# Output of a DFT surrogate for real and hypothetical materials

## Sc2GaB6 (Pbam), Ga and Sc on each other's sites, charge: 0
ML-r2SCAN meta-GGA results
defect formation energy E_form of a closely spaced antisite pair: 3.20 eV

## hexagonal CuScSe₂ (P6₃/mmc)
ML-r2SCAN meta-GGA results
r2SCAN high-frequency relative permittivity: 9.8

## CaGeAsP (Cc)
ML-r2SCAN meta-GGA results
hole mass: 0.36 m_0

## Sc₃RuC₄/ZnO(0001̄) stack
ML-r2SCAN meta-GGA results
interfacial energy γ: -4.60 J m-2

## TiZn3 on ZnO(000-1)
ML-r²SCAN with HSE06 band edges results
remark: this method failed a lab check
n-type barrier height: 0.25 eV

## tetragonal PbPdF₄ (I4/mcm)
ML-r2SCAN meta-GGA results
electron effective mass: 1.40 m_0

## tetragonal ThCo₂Sn₂(112) surface (P4/nmm)
ML-r2SCAN meta-GGA results
WF: 4.06 eV

## rhombohedral BaPd₂Al (R3̄m)
ML-r2SCAN meta-GGA results
bulk modulus: 60 GPa